Learned estimates of DFT results for materials that may not exist (not calculations).

## monoclinic EuP₅O₁₄ (space group P2₁/c, No. 14)
ML-DFT-r2SCAN results
electronic permittivity by r2SCAN: 2.75

## monoclinic RbKCeF₆ (space group Pc, No. 7)
ML-r2SCAN and HSE06 results
electronic permittivity: 2.17